Neural-network predictions for possibly hypothetical materials.

Cs2CaSnI6 in P21/c, interstitial O by an ML model of the study of a defect (r²SCAN+rVV10, against HSE06's band edges) (remark: further charges may be stable) → defect formation energy E_f (E_F at midgap, most favorable chemical potentials) 1.38 eV
rhombohedral InO6Y3 in R-3, Mg(Y) center, at the chemical potential limit most favorable to the defect by ML-r²SCAN with HSE06 band edges (remark: further charges may be stable) → ΔH_f (E_F = E_VBM + E_g/2) 0.85 eV
tetragonal CdNaP in P4/nmm, La(Cd) center, at the chemical potential limit most favorable to the defect by ML-r²SCAN+rVV10 with HSE06 band edges (remark: further charges may be stable) → ΔH_f (E_F = E_VBM + E_g/2) 1.36 eV
BaHfSi3O9 in P-6c2, Y on Ba's site, in the growth that favours it most by ML-r²SCAN with HSE06 band edges (remark: further charges may be stable) → ΔH_f (E_F = E_VBM + E_g/2) 0.78 eV
MnGa4O7 in C2/c, Mn on O's site, in the growth that favours it most by ML-r²SCAN with HSE06 band edges (remark: further charges may be stable) → ΔH_f (E_F = E_VBM + E_g/2) 2.03 eV
triclinic ordered Al0.4In0.6Cd2AgS4 in P-1, V(In) center, at the chemical potential limit most favorable to the defect by ML-r²SCAN+rVV10 with HSE06 band edges (remark: further charges may be stable) → ΔH_f (E_F = E_VBM + E_g/2) 2.26 eV
monoclinic Nb8O32Pr7V in C2, N(Nb) center, at the chemical potential limit most favorable to the defect by ML-r²SCAN with HSE06 band edges (remark: further charges may be stable) → ΔH_f (E_F = E_VBM + E_g/2) 3.44 eV
monoclinic Al2Na2S6Si in Cc, Si(Al) center, at the chemical potential limit most favorable to the defect by ML-r²SCAN with HSE06 band edges (remark: further charges may be stable) → ΔH_f (E_F = E_VBM + E_g/2) 0.66 eV